Estimates, from a fitted model

For each compound: ML-estimated low-frequency dielectric constant; ML-estimated band-gap energy [electronvolts]; ML-estimated linear thermal expansion coefficient [10⁻⁶/K]; ML-estimated bulk modulus B [GPa]; ML-estimated electronic dielectric constant
PdMnPr2O6: 19, 1.05, 10, 157, 6.2
Cd3Ba2Br2O4: 14, 3.05, 15, 55, 3.99
Ti0.9Ge0.1O2: 50, 3.23, 7.7, 197, 5.7
CuBa2Si2S7: 9, 2.95, 12, 44.6, 4.61
HgSc2Te4: 20, 0.45, 11, 40.7, 10.7
W2Cu4Er3I3O11: 11, 2.20, 10, 67, 5.1
Se0.8Te0.2: 15, 1.44, 28, 17.2, 11.2
PrSmO3: 25, 4.70, 10, 141, 4.35
Ba0.86Ca0.14ZrO3: 53, 4.91, 7.8, 152, 4.35
Sr3C5O11: 6.5, 4.90, 19, 51, 2.57
Rb2PtI4: 5.5, 1.43, 44, 10.2, 3.51
MoSrS4: 11, 2.06, 16, 38.1, 5.8
orthorhombic Mg1.8Fe0.044Ru0.176GeO4 (#62): 8, 3.42, 8, 131, 2.98
orthorhombic GdTiTa0.96Sb0.04O6 (#62): 40, 3.72, 6.1, 154, 4.86
EuRb3P2O8: 9, 3.22, 16, 54, 2.75
Rb3Na5TeO7: 9, 3.35, 25, 48.2, 2.71
orthorhombic RuNbGdO6 (#62): 26, 1.41, 6.4, 149, 6.2
Zn0.99Sr0.01SO4: 8, 6.64, 11, 68, 2.78
Ca2(Te2O5)(TeO3): 12, 4.00, 16, 35.5, 3.57
EuSr2PO6: 14, 3.24, 9, 119, 3.44
YSiTaO6: 18, 4.75, 5.0, 151, 3.80
V2TiO7: 23, 2.35, 0.7, 58, 4.48
NiS0.46Se1.54: 16, 0.17, 12, 83, 13.8
Gd0.4Sm0.6VO4: 12, 3.57, 4.7, 121, 4.05
CuLaBrF4: 9, 3.18, 16, 53, 2.92
Y2SeCO7: 10, 5.14, 12, 104, 3.38
tetragonal MgCa2N2 (#139): 14, 2.28, 13, 84, 4.89
BiFe3O6: 18, 1.98, 10, 107, 5.5
FeBaMo2O8: 10, 1.87, 10, 50, 3.93
Ba1.92Nd0.038La0.002Ce0.04CuGe2O7: 9, 2.90, 8, 80, 3.13
C2/m K3Cu8Se1.8O4.2: 11, 1.45, 27, 45.4, 5.8
CrDyS3: 20, 1.19, 11, 102, 10.0